Approximate values from a learned model for materials that may not exist (not first-principles results)

At the ML-r2SCAN with hybrid band edges level, amorphous Zr0.6Si0.4O2 on InAs (remark: a learned potential made the glass; this method failed a lab check) shows a conduction-edge offset (Zr0.6Si0.4O2 relative to InAs) of 3.58 eV.